Surrogate-model predictions

Compound  Case  Method  Binding energy (positive if they attract) (C_O(+6) + Na_i(+1) → C_O–Na_i(+7)) [eV]
monoclinic HfO2  C on O's site next to interstitial Na  ML-estimated HSE06  -1